Machine-learning estimates, not calculations

Crystal & Theory & Remark & Work of separation [J/m²] \\
\hline
Fd-3m NdPt2(110) on P63mc AlN(11-20) & ML-estimated r²SCAN+rVV10 & this method failed a lab check: work of separation & 2.09 \\